# Estimates from a network trained on simulations for known or invented materials (not simulated directly)

Task: estimate the ML-r2SCAN result for a neutral Zn vacancy (VZn) in La3Ag3Zn (C2/m, No. 12) (Zn-rich).
Answer: formation energy 0.87 eV

Task: estimate the ML-r2SCAN result for RuTa2B6 (R-3m).
Answer: resistivity at 300 K 16.3 μΩ cm

Q: What does ML-r2SCAN+rVV10 with HSE06 band edges give for the Fm-3m Li2O(111)/F-43m GaAs(111)B heterojunction, fit 2?
A: The valence offset (film less substrate) is -2.12 eV.

Task: estimate the ML-r2SCAN result for the (110) surface of Ga5Hg7 (Pmm2).
Answer: work function 4.11 eV

Q: What does ML-r2SCAN+rVV10 give for LaBi3Se6 (Cm)?
A: The mean electron effective mass is 0.32 electron masses.

Q: What does ML-r2SCAN+rVV10 give for amorphous 26.2Nb2O5–33.1HfO2–29ZrO2–11.7B2O3 (mol%) (remark: a learned potential made the glass)?
A: The Young's modulus is 95 GPa.

Q: What does ML-r2SCAN give for ZnSbSeS (Pnma, No. 62)?
A: The electronic permittivity by r2SCAN is 9.2.

Task: estimate the ML-r2SCAN result for TiAuLi (P63mc, No. 186).
Answer: bulk modulus 93 GPa

Q: What does ML-HSE06+SOC give for an AlAsSb (31.25% Sb)/GaAsSb (56.25% Sb) heterostructure on GaAs(110) (remark: this method failed a lab check)?
A: The hole barrier from the first layer into the second is -0.71 eV.

Task: estimate the ML-r2SCAN result for Hf7Ga4Co3GeRu6 (Immm, No. 71).
Answer: plasma frequency 2.37 eV

Q: What does ML-r2SCAN give for the (001) face of V2TeO8 (Cm, No. 8)?
A: The surface energy is 0.32 J/m².

Q: What does ML-r2SCAN+U and HSE06 give for Lu6Ga2Mo2W3O27 (P-1, No. 2)?
A: The static dielectric constant is 17.1.